Estimated by a model fitted to DFT

With surrogate r2SCAN+rVV10, we obtain for cubic CoGa (111)/1T-PtTe2 (0001) a work of separation of 2.17 J/m². Calculations on cubic HfN (100)/B2 NdZn (100) with surrogate r2SCAN+rVV10 yield a work of separation of 2.1 J/m². Calculations on cubic LuPd (100)/trigonal Ta2C (10-10) with surrogate r2SCAN+rVV10 yield a work of separation of 4.6 J/m². Calculations on Cmcm ScSi(010) on Pnma TiSi(110) with surrogate r2SCAN+rVV10 yield a work of separation of 2.11 J/m². With surrogate r2SCAN+rVV10, we obtain for a CuPd (110) coating on Nb2C (01−11) (remark: this method has passed no lab check, and failed one on pairs that react) a work of separation of 3.6 J/m². With surrogate r2SCAN+rVV10, we obtain for P63/mmc Dy(0001) on Pmn21 Cu2MgSiS4(010) (remark: this method failed a lab check: work of separation) a work of separation of 1.9 J/m². With surrogate r2SCAN+rVV10, we obtain for 1T-PtTe2 (0001)/hexagonal ScTe (10-13) a work of separation of 1.42 J/m². Calculations on α-V3S (110)/hexagonal LaZn5 (10-10) with surrogate r2SCAN+rVV10 yield a work of separation of 2.19 J/m².